Estimates, from a fitted model

ML-estimated Youngs modulus [gigapascals]
Co1.8GeMn0.2Pr = 120
CrMnPd = 160
AuH3 = 20
AlSi2 = 110
Ge3N3STi5V = 260
K2S3Si = 23
Ti0.65Ta0.1012Nb0.0088V0.24Se = 150
AgBi4GaMn2O10 = 90
ScNb0.8219Pt0.145 = 90
CaCrSn = 74
Mn2MoSi4 = 320
SiC0.8644As0.1525B0.015 = 360
GeMoPd = 190
Ta0.1Mn2.9 = 200
OP2Si2 = 79
Ag5Ga = 80
Gd3Co0.6Ni1.4 = 54
Ti2V3C4O = 390
Sm2BaFe2O7 = 180
Sc1.34Yb0.66Si2O7 = 200
Ta0.28V0.72C = 480
Co0.57Pt1.43 = 240
CoNiO = 150
Y1.9B0.1O3 = 180